# Learned estimates of DFT results for real and hypothetical materials (not first-principles results)

gallium selenide (0001) [P6_3/mmc]/indium vanadate (010) interface, lattice match 2 by ML-r2SCAN+rVV10 with HSE06 band edges -> valence offset (film less substrate) 3.93 eV